Estimates from a network trained on simulations for real and hypothetical materials

ML-GGA-PBEsol run on LuCu₆Nb₇O₂₂ (space group C2) finished: bulk modulus = 157 GPa
ML-r2SCAN+rVV10 with HSE06 band edges run on Pnma Sb2S3(100) on P4/nmm BiOF(001) finished: VBM of Sb₂S₃ relative to BiOF = 1.90 eV
ML-r2SCAN, from the Fermi surface run on Sr₂GdZnO₆ (space group Fm-3m) finished: average unscreened plasma frequency = 2.74 eV
ML-r²SCAN run on CrBe₂Ni(0001) surface (space group R-3m) finished: r2SCAN-calculated adsorption energy E_ads for H₂O = -0.85 eV
ML-r²SCAN run on Ca₃Rh₄Zn₇ (space group C2/m) finished: free-carrier plasma frequency = 3.50 eV
ML-r²SCAN run on Zr₂Be₂C₃ (space group Pm) finished: formation energy from the elements = -0.59 eV atom⁻¹
ML-r2SCAN+rVV10 run on In₂SiSe(1 1 0) surface (space group I-42d), from the bulk band edges finished: VBM depth below vacuum = 5.18 eV
ML-r²SCAN run on Mg4Ag4TeWO12 (space group C2221), (110) surface, from the bulk band edges finished: VBM depth below vacuum = 5.38 eV